Estimated by a model fitted to DFT

Pm-3m HoRh(110) on P21/c PrCuS2(001) by ML-estimated r²SCAN+rVV10 (remark: this method failed a lab check: work of separation) -> work of separation 1.8 J m-2
Y5Si3(0001)/titanium(0001) interface by ML-estimated r²SCAN+rVV10 -> work of separation 3 J m-2
titanium disulfide (0001)/hafnium silicate (100) interface by ML-estimated r²SCAN+rVV10 -> work of separation 0.32 J m-2
aluminum(111)/lead chlorofluoride (001) interface by ML-estimated r²SCAN+rVV10 (remark: this method failed a lab check: work of separation) -> work of separation 0.29 J m-2
CuPd(110) deposited on cobalt monosilicide (110) by ML-estimated r²SCAN+rVV10 (remark: this method has passed no lab check, and failed one on pairs that react) -> work of separation 3.57 J m-2
BaNbO3(100)/monoclinic alumina(100) interface by ML-estimated r²SCAN+rVV10 (remark: this method failed a lab check: work of separation) -> work of separation 1.89 J m-2
barium ditelluride (112)/terbium nitride (100) interface by ML-estimated r²SCAN+rVV10 -> work of separation 0.68 J m-2
trinickel phosphide (100)/tungsten carbide (10-10) interface by ML-estimated r²SCAN+rVV10 -> work of separation 3.48 J m-2
Pt3Si(10-1)/copper gallium sulfide (101) interface by ML-estimated r²SCAN+rVV10 (remark: this method failed a lab check: work of separation) -> work of separation 1.35 J m-2
osmium(0001) deposited on TaN-ended ditantalum nitride (10−11) by ML-estimated r²SCAN+rVV10 (remark: this method has passed no lab check, and failed one on pairs that react) -> work of separation 3.81 J m-2
NbIr(101)/ilmenite-type calcium stannate (0001) interface by ML-estimated r²SCAN+rVV10 (remark: this method failed a lab check: work of separation) -> work of separation 1.57 J m-2
Ti(0001) on Ta2B(101) (CuAl2 structure) by ML-estimated r²SCAN+rVV10 (remark: this method has passed no lab check, and failed one on pairs that react) -> work of separation 4.78 J m-2
Cmc21 MoP2(010) on Fd-3m Ge(111) by ML-estimated r²SCAN+rVV10 (remark: this method failed a lab check: work of separation) -> work of separation 1.5 J m-2
Fm-3m HfN(100) on I-4 BAsO4(100) by ML-estimated r²SCAN+rVV10 (remark: this method failed a lab check: work of separation) -> work of separation 2.33 J m-2
Fd-3m Bi2Ru2O7(100) on Im-3m K(100) by ML-estimated r²SCAN+rVV10 -> work of separation 1.96 J m-2
Nb5Se4(110)/aluminum(111) interface by ML-estimated r²SCAN+rVV10 -> work of separation 1.13 J m-2